Machine-learning estimates, not calculations

AlB2-type ThNi2 (0001)/cubic Mo3Ge (100) by surrogate r2SCAN+rVV10 -> work of interfacial separation 4.9 J m⁻²
P63/mcm Ti5Si3(10-10) on Imm2 Cu2GeTe3(010) by surrogate r2SCAN+rVV10 -> work of interfacial separation 2.2 J m⁻²
orthorhombic Ru4Si3 (001)/rocksaline MgMoN2 (0001) by surrogate r2SCAN+rVV10 (remark: this method failed a lab check: work of separation) -> work of interfacial separation 2.2 J m⁻²
orthorhombic InS (101)/hexagonal K3Bi (10-10) by surrogate r2SCAN+rVV10 -> work of interfacial separation 0.8 J m⁻²
tetragonal TiAl3 (112)/tetragonal Ti2N (110) by surrogate r2SCAN+rVV10 -> work of interfacial separation 3.1 J m⁻²
tetragonal Ba2Nb5O9 (001)/hexagonal ScB2 (10-11) by surrogate r2SCAN+rVV10 -> work of interfacial separation 1.9 J m⁻²
P63mc CdSe(11-20) on I-42d CuInTe2(110) by surrogate r2SCAN+rVV10 -> work of interfacial separation 0.3 J m⁻²
tetragonal Mo5Ge3 (110)/β-W (110) by surrogate r2SCAN+rVV10 -> work of interfacial separation 5.3 J m⁻²
orthorhombic Pd3B (001)/perovskite LaRhO3 (001) by surrogate r2SCAN+rVV10 (remark: this method failed a lab check: work of separation) -> work of interfacial separation 2.4 J m⁻²
rhombohedral BaTiO3 (11-20)/rhombohedral KDyS2 (10-14) by surrogate r2SCAN+rVV10 -> work of interfacial separation 0.9 J m⁻²
I4/mcm Pt3Ge(101) on I4/mmm Gd2BiO2(001) by surrogate r2SCAN+rVV10 -> work of interfacial separation 3.3 J m⁻²
AlB2-type ThNi2 (0001)/tetragonal Hf2Si (211) by surrogate r2SCAN+rVV10 -> work of interfacial separation 4.7 J m⁻²
cubic LuRh2 (110)/cubic PbSe (100) by surrogate r2SCAN+rVV10 (remark: this method failed a lab check: work of separation) -> work of interfacial separation 1.9 J m⁻²
I41md NbP(103) on Fm-3m Au(110) by surrogate r2SCAN+rVV10 -> work of interfacial separation 2 J m⁻²
rhombohedral MgPdF6 (11-20)/orthorhombic BiF3 (010) by surrogate r2SCAN+rVV10 -> work of interfacial separation 0.6 J m⁻²
Au(111) on Ta2C(01−12) (anti-CdI2 structure) by surrogate r2SCAN+rVV10 (remark: this method has passed no lab check, and failed one on pairs that react) -> work of separation (WoS) 3.4 J m⁻²
hexagonal AuSn (0001)/tetragonal Nb5Te4 (100) by surrogate r2SCAN+rVV10 -> work of interfacial separation 1.1 J m⁻²
K (110)/Sr-ended SrHfO3 (101) (orthorhombic perovskite type) by surrogate r2SCAN+rVV10 (remark: this method failed a lab check: a work of adhesion's change between two substrates) -> work of separation (WoS) 0.3 J m⁻²
cubic RbAu (110)/c-BN (110) by surrogate r2SCAN+rVV10 -> work of interfacial separation 0.5 J m⁻²
RuAl (110)/ZnO (10−10) (wurtzite type) by surrogate r2SCAN+rVV10 (remark: this method failed a lab check: a work of adhesion's change between two substrates) -> work of separation (WoS) 1.9 J m⁻²
α-MoB (001)/pyrochlore Gd2Ti2O7 (100) by surrogate r2SCAN+rVV10 (remark: this method failed a lab check: work of separation) -> work of interfacial separation 1.4 J m⁻²
rhombohedral Ni3S2 (10-11)/cubic TiPtGe (100) by surrogate r2SCAN+rVV10 (remark: this method failed a lab check: work of separation) -> work of interfacial separation 2.3 J m⁻²
P63/mmc Hf2S(10-10) on Im-3m Cs(110) by surrogate r2SCAN+rVV10 -> work of interfacial separation 0.7 J m⁻²
bcc W (110)/tetragonal Ba2SnO4 (001) by surrogate r2SCAN+rVV10 (remark: this method failed a lab check: work of separation) -> work of interfacial separation 1 J m⁻²